crystal	symmetry	functional	remark	result
Fr3IrF6	C2/m	ML-r2SCAN	-	mean electron mass 1.1 electron masses
Sn2MnMg2Ba	No. 4	ML-r2SCAN	without LO-TO splitting	top optical phonon 249 cm⁻¹
amorphous Ta69Hf31 oxide	-	ML-r2SCAN+rVV10	a learned potential made the glass	density 8.1 g/cm³
NiAl(110) deposited on Ta3N5(110) (pseudobrookite type)	-	ML-r2SCAN+rVV10 with HSE06 band edges	-	electron barrier 0.4 eV